These calculated values have been blurred a little, so none is exact

baddeleyite (zirconia), substitutional F impurity at the O site next to a substitutional Nb impurity at the Zr site (F_O–Nb_Zr) by approximate HSE06 -> (2+/+) double donor level above the valence band 4.09 eV
IGZO [P2/m], substitutional N impurity at the O site next to an In-site vacancy (N_O–V_In), an ordered alloy by approximate HSE06 (remark: N_O–v_In(+4) may not be converged; N_O–v_In(+2) may not be converged) -> (4+/2+) transition level above the valence band 1.24 eV
hafnium oxide [Pca21], substitutional Mg impurity at the Hf site next to an O-site vacancy (Mg_Hf–V_O) by approximate HSE06 -> (−/2−) double acceptor level above the valence band 4.97 eV
gallium nitride, substitutional As impurity at the N site next to a substitutional B impurity at the Ga site (As_N–B_Ga) by approximate HSE06 (remark: As_N–B_Ga(+4) may not be converged) -> (4+/2+) transition level above the valence band -0.02 eV